# Surrogate-model predictions for possibly hypothetical materials

With ML-r2SCAN, we obtain for Hg3Te6Tl2 (R3) a κL (avg., isotopically pure, 300 K, r2SCAN-BTE) of 0.274 W/mK.
With ML-r2SCAN+rVV10, we obtain for PtSe3Sn (C2/m) (temperature: 300 K) a lattice thermal conductivity κl in the absence of isotopic disorder of 6.9 W/mK.
Calculations on Ag2HgSSe3Si (Cm) (temperature: 300 K) with ML-r2SCAN yield a lattice thermal conductivity κl in the absence of isotopic disorder of 0.320 W/mK.
With ML-r2SCAN+U, we obtain for Ni2O14PbRe2Te (P3) (temperature: 300 K) a lattice thermal conductivity κl in the absence of isotopic disorder of 2.40 W/mK.
Calculations on VGeMoPO9 (Imm2) with ML-r2SCAN+rVV10 yield a κL (avg., isotopically pure, 300 K, r2SCAN-BTE) of 6.9 W/mK.
Calculations on LaMnO4Pb (P4322) (temperature: 300 K) with ML-r2SCAN+U yield a lattice thermal conductivity κl in the absence of isotopic disorder of 1.92 W/mK.
With ML-r2SCAN+rVV10, we obtain for Ba3Hf4S20Sn4Sr (P-1) (temperature: 300 K) a lattice thermal conductivity κl in the absence of isotopic disorder of 1.13 W/mK.
With ML-r2SCAN+rVV10, we obtain for RbLiAu2F2 (P1) (at 300 K) a lattice thermal conductivity κl in the absence of isotopic disorder of 0.96 W/mK.